ML-r2SCAN meta-GGA predicts that I₉In₃La₂S (space group #1) has a shear modulus of 4.7 GPa.

ML-r2SCAN meta-GGA gives Bi₂LaLu (space group #166) a shear modulus of 34 GPa.